Task: estimate the ML-r2SCAN with HSE06 band edges result for Ni substituting for Ga in AGGS (AgGaGeS4) (space group I-4) (in the growth limit that most favours this defect) (remark: further charges may be stable).
Answer: formation energy for E_F in the middle of the band gap 0.6 eV